Every entry in this file is a machine-learned estimate of what the listed functional would return, not a calculated or measured result. Some random noise has been added.

Estimated HSE06 puts the binding energy for neutral defects (energy cost of separating the pair) for the Sn_Si-Cr_Si complex in Si at 0.46 eV.
Based on estimated r2SCAN, the work of separation (relaxed, with the impurity staying on whichever surface gives the lower energy) for Al(111) on TiSi<sub>2</sub>(010) (C49 structure) with 0.94 ML of boron trapped beneath the film (remark: not checked against measurements) is estimated at about 1.8 J/m^2.
Modelling the interface between Bi(0001) and GaN(10-10) (wurtzite type) containing 11.4 atoms/nm² of sulfur (remark: this method failed its lab check) with estimated r²SCAN+rVV10, one finds that the work of separation is 0.47 J/m^2.
For the defect in Ge made by adding a single cobalt interstitial to the dopant-decorated vacancy In3V, the estimated HSE06 trap binding energy (last interstitial only, all species neutral, positive if trapped) is 1.52 eV.
Property: relaxed interfacial work of separation; system: Cu(111) on MgB<sub>2</sub>(10-11) (aluminium diboride type) with 0.50 ML of sulfur where the two meet (remark: this method has passed no lab check, and failed one on pairs that react); estimated r²SCAN+rVV10 value: 1.40 J/m^2.
For a single titanium interstitial at the Cr/SiGe(001) interface (remark: an idealized interface), the interface segregation energy (lowest-energy interface site minus semiconductor bulk site) at the estimated r2SCAN level of theory is -2.1 eV.
Checked the estimated HSE06 binding energy (positive if they attract) (between neutral defects) for a complex of an arsenic atom occupying an oxygen lattice site and interstitial copper in α-tin(II) oxide (P4/nmm, no. 129) and got 1.18 eV.
In the case of Pt(001) deposited over 7.7e14 atoms/cm² of aluminum on TeO<sub>2</sub>(101) (paratellurite type) (remark: this method failed a lab check: a work of adhesion's change between two substrates), the film-substrate work of separation (including relaxation, with the impurity remaining on the surface where it is more stable) from estimated r²SCAN+rVV10 is 2.9 J/m^2.
